Approximate values from a learned model for known or invented materials:

Within ML-hybrid DFT (HSE06), Cu5Cr2O18P4 (space group C2) is found to have an electronic permittivity of 3.62.

A dilute Ga impurity in bismuth (space group R-3m) was studied in ML-r2SCAN+rVV10, where its heat of solution from its element equals 0.59 eV.

W3V4 (space group I4/mmm) was studied in ML-DFT (r2SCAN), where its shear modulus equals 59 GPa.

Within ML-DFT (r2SCAN), an IrRh/amorphous Al2O3 gate stack, with 2 interfacial O atoms per nm² (remark: a learned potential made the glass) is found to have a unrelaxed work of separation of 1.57 J/m².